Estimated by a model fitted to DFT

## silicon, Ag on Si's site next to Au on Si's site
ML-estimated HSE06 results
energy gain upon Ag_Si(0) + Au_Si(0) → Ag_Si–Au_Si(0): 1.72 eV

## monoclinic ZrO2, O substituting for Zr adjacent to Se substituting for O
estimated HSE06 results
binding energy (positive if they attract) (O_Zr(0) + Se_O(+2) → O_Zr–Se_O(+2)): 2.29 eV